ML-HSE06 gives orthorhombic CdZn3Se4 (space group Amm2) a predicted band gap of 2.06 eV. ML-HSE06 predicts that triclinic Ca4Hf3TiO12 (space group P1) has a predicted band gap of 4.92 eV. ML-HSE06 gives orthorhombic K2SnSeS2 (space group Cmcm) a predicted band gap of 2.67 eV. ML-HSE06 gives orthorhombic Li2PdS2 (space group Immm) a predicted band gap of 1.86 eV. ML-HSE06 gives trigonal LiAsIrO6 (space group P-31c) a predicted band gap of 1.13 eV. ML-HSE06 predicts that triclinic CoFe3O6 (space group P-1) has a predicted band gap of 2.86 eV. ML-HSE06 gives monoclinic RbSb (space group P21/c) a predicted band gap of 1.20 eV. ML-HSE06 gives LiNbO3 (space group R-3) a predicted band gap of 5.54 eV.